orthorhombic Ag₂SiTeSe₂ (101) (space group #42)
functional: ML-r2SCAN+rVV10
γ_surf: 0.4 J/m^2

monoclinic Ni₅(SeO₃)₄Br₂ (space group #3), at 300 kelvin
functional: ML-r2SCAN+U
lattice thermal conductivity without isotope scattering: 2.4 W/(m K)

a-Hf₀.₈Al₀.₂O₁.₃₈N₀.₃₅ gate dielectric on Si
functional: ML-r2SCAN with hybrid band edges
remark: a learned potential made the glass; this method failed a lab check
conduction-edge offset (insulator relative to the semiconductor): 1.2 eV

trigonal CsPtClO₆ (space group #149), at 300 kelvin
functional: ML-r2SCAN
lattice thermal conductivity without isotope scattering: 4 W/(m K)